# Values estimated by a neural network for materials that may not exist

According to ML-r2SCAN+rVV10, C10H13Br2N [Fdd2, no. 43] (temperature: 300 K) has an isotopically pure lattice thermal conductivity of 0.92 W/(m K).

At the ML-r2SCAN level, Na2DyReO6 (sodium dysprosium rhenium oxide) [P21/c, no. 14] shows a mean electron effective mass of 0.86 m_e.

At the ML-r2SCAN level, ScNi4O2 (scandium nickel oxide) [P42/mnm, no. 136] shows a formation energy of -1.14 eV/atom.

At the ML model of a dielectric-dependent hybrid + SOC level, β-Al1.25In0.25Ga0.5O3/β-Al1.5In0.5O3 on β-Al0.5Ga1.5O3(010) (remark: this method failed a lab check) shows a hole barrier from the first layer into the second of 0.09 eV.

According to ML-r2SCAN with HSE06's shift, amorphous (SiO2)0.83(Al2O3)0.123(Y2O3)0.047 (remark: a learned potential made the glass; this method failed a lab check) has an estimated Tauc gap of 6.69 eV.

According to ML-HSE06, BaY2Zn3In2O10 [Cmm2, no. 35] has an estimated band gap of 3.16 eV.

According to ML-r2SCAN, In8Ni3PdPt intermetallic [Amm2, no. 38] has a plasma frequency of 5.22 eV.

At the ML-r2SCAN with hybrid band edges level, a 4H-SiC channel with an amorphous AlInO3 dielectric (remark: a learned potential made the glass; this method failed a lab check) shows an electron barrier of -1.37 eV.